crystal	symmetry	system	method	remark	result
ScRuPdAl	Pmmm	-	ML-r2SCAN meta-GGA	-	shear modulus G 82 GPa
C11H20Cl2GeN2	Cc	-	ML-r2SCAN+rVV10	-	hole effective mass 9.7 mₑ
SnNb2S4	R-3m	(0001) facet	ML-r2SCAN+rVV10	-	surface energy per unit area 0.18 J m⁻²
Ba3V2O8 (01-12) [R-3m]/PdTe2 (0001) [P-3m1] stack	-	-	ML-r2SCAN+rVV10	this method failed a lab check	work of separation per unit area 0.40 J m⁻²